Machine-learning estimates, not calculations

Ba3As14(010) with an AlInP2(112) [zincblende (110)] overlayer was studied in estimated r2SCAN+rVV10, where its ideal work of separation equals 0.6 J/m². TlBr(110) with a TbZn(110) overlayer was studied in estimated r2SCAN+rVV10 (remark: this method failed a lab check: work of separation), where its ideal work of separation equals 1.2 J/m². Within estimated r2SCAN+rVV10, P6222 NbGe2(10-10) on I41md NbP(103) is found to have an ideal work of separation of 2.6 J/m². Pm-3m PrCd(110) on Immm Na2PtO2(011) was studied in estimated r2SCAN+rVV10 (remark: this method failed a lab check: work of separation), where its ideal work of separation equals 1.2 J/m². ZnRh2O4(110) with an AlInAs2(112) [zincblende (110)] overlayer was studied in estimated r2SCAN+rVV10, where its ideal work of separation equals 2.8 J/m². Within estimated r2SCAN+rVV10, P-3m1 PdTe2(0001) on C2/m BiSe2(10-1) (remark: this method failed a lab check: work of separation) is found to have an ideal work of separation of 0.5 J/m². F-43m YNiBi(110) on R-3m Ca2PI(10-14) was studied in estimated r2SCAN+rVV10, where its ideal work of separation equals 0.7 J/m². Within estimated r2SCAN+rVV10, CaF2(111) with a Ni3B(010) overlayer (remark: this method failed a lab check: work of separation) is found to have an ideal work of separation of 0.9 J/m². Fd-3m PrMg2(110) on Im-3m Na(100) was studied in estimated r2SCAN+rVV10, where its ideal work of separation equals 0.8 J/m². rhombohedral LaAlO3(10-14) with a BeSe(100) overlayer was studied in estimated r2SCAN+rVV10, where its ideal work of separation equals 1.4 J/m². cubic CdS(110) with an Ac(111) overlayer was studied in estimated r2SCAN+rVV10 (remark: this method failed a lab check: work of separation), where its ideal work of separation equals 1.8 J/m². Pm-3m PdCu3(100) on Pnma Ni2Ge(101) was studied in estimated r2SCAN+rVV10, where its ideal work of separation equals 3.4 J/m². CoPt(001) with a LiGa(111) overlayer was studied in estimated r2SCAN+rVV10, where its ideal work of separation equals 3.3 J/m². Within estimated r2SCAN+rVV10, InF3(01-12) with a Cu(100) overlayer (remark: this method failed a lab check: work of separation) is found to have an ideal work of separation of 1 J/m². Within estimated r2SCAN+rVV10, tetragonal MoO2(101) with a Ta5Ge3(101) overlayer is found to have an ideal work of separation of 3.3 J/m². Cr(100) with a Hf(10-10) overlayer was studied in estimated r2SCAN+rVV10, where its ideal work of separation equals 3.2 J/m².